Neural-network predictions (not first-principles results).

We ran ML-r2SCAN+rVV10 on C14F10Cl2O (P-1) and found that its electron effective mass m* is 5 m₀.
When a neutral N vacancy in Ca7PuMg2MnN9 (#2) (nitrogen chemical potential at its upper limit) is calculated with ML-r2SCAN, the formation enthalpy is 1.7 eV.
When vanadium incorporated on the Mg sublattice in MgB2C2 (#64) is calculated with ML-r2SCAN with HSE06 band edges (remark: further charges may be stable), the trap level Et − Ev (0/-1) is 1.8 eV.
When the amorphous SiO2/HfO2 interface with 3.6×10¹⁴ samarium atoms per cm² added as an oxide layer is calculated with ML-r2SCAN (remark: a learned potential made the glass; this method failed a lab check; the HfO2 is largely crystalline), the threshold voltage shift is -0.49 V.
We ran ML-r2SCAN on Ca2BiNO6 (#36) and found that its electron effective mass m* is 3 m₀.
When hexagonal CdSe(11-20) with a Lu(0001) overlayer is calculated with ML-r2SCAN+rVV10 with HSE06 band edges (remark: this method failed a lab check), the Ec − EF at the interface is -0.4 eV.
We ran ML-r2SCAN+U on RhSbO4 (Cmmm) (remark: without LO-TO splitting) and found that its highest Γ-point phonon frequency is 764 cm-1.
When a-Al0.5Nd0.5O0.91N0.39 on a 4H-SiC substrate is calculated with ML-r2SCAN with hybrid band edges (remark: a learned potential made the glass; this method failed a lab check; 4f levels left out), the conduction band offset (barrier for electrons) is 0.3 eV.
When V2ZrN (1 0 1) (#71) is calculated with ML-r2SCAN, the work function Φ is 3.4 eV.
We ran ML-r2SCAN+rVV10 on Bi2SiO5(100) on orthorhombic AlInAs2(100) [wurtzite (11-20)] (remark: this method failed a lab check) and found that its separation work is 1.9 J/m².
We ran ML-r2SCAN on ScGaCo2Mg4 (Amm2) and found that its modulus of elasticity in shear is 33 GPa.
We ran ML-r2SCAN on HLiS2O7 (P-1) and found that its effective mass of holes is 14 m₀.
When Y12MgCu6 (#204) is calculated with ML-r2SCAN, the modulus of elasticity in shear is 25 GPa.
We ran ML-HSE06 on Rb3SmAs2S8 (1 0 -1) (#4) (from the bulk band edges) (remark: 4f levels left out) and found that its ionisation energy is 5.3 eV.
When BaSr3O4 (#6) is calculated with an ML model of an optimally tuned hybrid with spin-orbit coupling, the predicted energy gap is 4.9 eV.
We ran ML-r2SCAN on a dilute Ba solute in Co (#194) and found that its solution enthalpy referenced to the pure solute element is 5.8 eV.